- SbIrSeS (P-4): ML-r2SCAN and r2SCAN+rVV10 static dielectric constant κ 21.2
- LaWN3 (lanthanum tungsten nitride) (Pmc21): ML-r2SCAN meta-GGA static dielectric constant κ 57.9